Machine-learning estimates, not calculations

Within surrogate r2SCAN+rVV10, the Heusler Co₂FeGa(111)/fcc Pd(111) interface is found to have a work of separation of 4.23 J/m². the fcc Pt(100)/tetragonal TaO₂(110) interface was studied in surrogate r2SCAN+rVV10, where its work of separation equals 2.36 J/m². Within surrogate r2SCAN+rVV10, Fm-3m Rh2P(110) on Pm-3m VIr3(100) is found to have a work of separation of 4.92 J/m². Within surrogate r2SCAN+rVV10, the hexagonal Mg(101̄0)/hexagonal ZrNi₃(101̄0) interface is found to have a work of separation of 2.99 J/m². Within surrogate r2SCAN+rVV10, Fm-3m ThP(100) on P63/mmc Ti2InN(10-10) is found to have a work of separation of 1.29 J/m². the orthorhombic Ba₂ZnAs₂(010)/monoclinic Y₂GeO₅(101̄) interface was studied in surrogate r2SCAN+rVV10, where its work of separation equals 1.12 J/m². the 1T'-MoTe₂(001)/PbFCl-type BaHCl(001) interface was studied in surrogate r2SCAN+rVV10 (remark: this method failed a lab check: work of separation), where its work of separation equals 0.23 J/m². Cu₃Au(111) deposited on AlF₃(112̄0) was studied in surrogate r2SCAN+rVV10 (remark: this method failed a lab check: a work of adhesion's change between two substrates), where its work of separation equals 0.3 J/m². CoAl(110) deposited on Ti-terminated Ti₂SnC(0001) was studied in surrogate r2SCAN+rVV10 (remark: this method has passed no lab check, and failed one on pairs that react), where its work of separation equals 4.66 J/m². Within surrogate r2SCAN+rVV10, Pm-3m Sc3InN(110) on F-43m CdTe(100) (remark: this method failed a lab check: work of separation) is found to have a work of separation of 1.63 J/m². Within surrogate r2SCAN+rVV10, the cubic Ar(100)/tetragonal CuInSe₂(103) interface is found to have a work of separation of 0.13 J/m². the hexagonal VP(101̄0)/6H SiC(101̄0) interface was studied in surrogate r2SCAN+rVV10 (remark: this method failed a lab check: work of separation), where its work of separation equals 2.34 J/m². the L12 CuAu₃(100)/fcc Pd(100) interface was studied in surrogate r2SCAN+rVV10, where its work of separation equals 4.01 J/m². the tetragonal AgInSe₂(101)/hexagonal BN(0001) interface was studied in surrogate r2SCAN+rVV10, where its work of separation equals 0.24 J/m². Within surrogate r2SCAN+rVV10, the hexagonal Cr₂AlC(0001)/orthorhombic Rb₂Se₃(110) interface (remark: this method failed a lab check: work of separation) is found to have a work of separation of 1.3 J/m². Within surrogate r2SCAN+rVV10, Re(0001) deposited on Si-terminated V₃Si(111) (remark: this method has passed no lab check, and failed one on pairs that react) is found to have a work of separation of 4.91 J/m². the monoclinic Ta₂Te₃(201̄)/orthorhombic Y₃Ge₄(001) interface was studied in surrogate r2SCAN+rVV10, where its work of separation equals 0.92 J/m². Ru(0001) deposited on Mo₅Si₃(101) was studied in surrogate r2SCAN+rVV10 (remark: this method has passed no lab check, and failed one on pairs that react), where its work of separation equals 5.26 J/m². Within surrogate r2SCAN+rVV10, the hexagonal V₂AlC(0001)/trigonal Ag₂F(011̄1) interface is found to have a work of separation of 3.32 J/m². Within surrogate r2SCAN+rVV10, the tetragonal TiH₂(112)/rhombohedral RbSmSe₂(101̄4) interface (remark: this method failed a lab check: work of separation) is found to have a work of separation of 0.95 J/m². Within surrogate r2SCAN+rVV10, the fcc Pt(100)/AuCu3-type TmIn₃(100) interface is found to have a work of separation of 4.37 J/m². Within surrogate r2SCAN+rVV10, Li(110) deposited on SrMoO₄(112) (remark: this method failed a lab check: a work of adhesion's change between two substrates) is found to have a work of separation of 1.15 J/m². P4/mmm Sr2Nb5O9(001) on Fm-3m PbSe(100) was studied in surrogate r2SCAN+rVV10 (remark: this method failed a lab check: work of separation), where its work of separation equals 1.19 J/m². the trigonal Ag₂F(011̄1)/triclinic Te₃SeO₈(001) interface was studied in surrogate r2SCAN+rVV10 (remark: this method failed a lab check: work of separation), where its work of separation equals 0.51 J/m². Within surrogate r2SCAN+rVV10, Cd(0001) deposited on ZrN(110) (remark: this method has passed no lab check, and failed one on pairs that react) is found to have a work of separation of 2.01 J/m². Within surrogate r2SCAN+rVV10, the cubic NiAl(110)/rhombohedral NiS(022̄1) interface is found to have a work of separation of 1.81 J/m². Within surrogate r2SCAN+rVV10, the cubic TmAu(100)/SiO₂(110) [I4̄2d] interface (remark: this method failed a lab check: work of separation) is found to have a work of separation of 2.94 J/m². Within surrogate r2SCAN+rVV10, the rock-salt HoN(100)/monoclinic BiO₂(111̄) interface is found to have a work of separation of 1.75 J/m². Within surrogate r2SCAN+rVV10, the monoclinic Zn₃Mo₂O₉(101)/monoclinic SrSiO₃(101̄) interface is found to have a work of separation of 0.85 J/m². Within surrogate r2SCAN+rVV10, the cubic PrB₆(111)/tetragonal WSi₂(110) interface is found to have a work of separation of 2.41 J/m². Within surrogate r2SCAN+rVV10, the cubic Yb(110)/trigonal Sm₂O₂Se(011̄1) interface (remark: this method failed a lab check: work of separation) is found to have a work of separation of 1.56 J/m². the orthorhombic Pd₂B(110)/cubic Rb₂O(110) interface was studied in surrogate r2SCAN+rVV10 (remark: this method failed a lab check: work of separation), where its work of separation equals 1.33 J/m².